Surrogate-model predictions

formula & method & remark & result \\
\hline
Pa-3 FeS2(100) on Pnma SrHfO3(010) & ML-estimated r2SCAN+rVV10 & - & work of separation per unit area 0.67 J m-2 \\
P4/mbm Mo3B2(100) on Pm-3m MgAu(111) & ML-estimated r2SCAN+rVV10 & - & work of separation per unit area 2.68 J m-2 \\
CuTe(001) deposited on ZrSi$_{2}$(021) & ML-estimated r2SCAN+rVV10 & - & work of separation per unit area 0.42 J m-2 \\
MoSi$_{2}$(101) deposited on CsAu(110) & ML-estimated r2SCAN+rVV10 & this method failed a lab check: work of separation & work of separation per unit area 1.28 J m-2 \\
ScRh$_{3}$(110) deposited on YRh$_{2}$(110) & ML-estimated r2SCAN+rVV10 & - & work of separation per unit area 4.6 J m-2 \\
LaScO$_{3}$(100) deposited on AlGaAs$_{2}$(112) [zincblende (110)] & ML-estimated r2SCAN+rVV10 & - & work of separation per unit area 1.64 J m-2 \\
FeB(001) deposited on SrAg$_{5}$(10$\bar{1}$0) & ML-estimated r2SCAN+rVV10 & - & work of separation per unit area 2.07 J m-2 \\
Nb$_{3}$B$_{4}$(001) deposited on Co$_{2}$MnSi(111) & ML-estimated r2SCAN+rVV10 & - & work of separation per unit area 4.89 J m-2 \\
Na$_{2}$Se(111) deposited on La$_{2}$O$_{2}$Se(0001) & ML-estimated r2SCAN+rVV10 & - & work of separation per unit area 0.36 J m-2 \\
NiSb(0001) deposited on Hf$_{2}$Ge(112) & ML-estimated r2SCAN+rVV10 & - & work of separation per unit area 3.82 J m-2 \\
Ru$_{2}$B$_{3}$(10$\bar{1}$2) deposited on MoSe$_{2}$(0001) & ML-estimated r2SCAN+rVV10 & this method failed a lab check: work of separation & work of separation per unit area 0.93 J m-2 \\
RuAl(110)/Y$_{2}$SiO$_{5}$($\bar{1}$11) interface & ML-estimated r2SCAN+rVV10 & this method failed a lab check: a work of adhesion's change between two substrates & interface separation energy 1.22 J m-2 \\